Surrogate-model predictions

- monoclinic HfO2, Nb on Hf's site next to interstitial F: ML-predicted HSE06 (remark: shallow levels aren't counted) -1/-2 thermodynamic level below the CBM 1.01 eV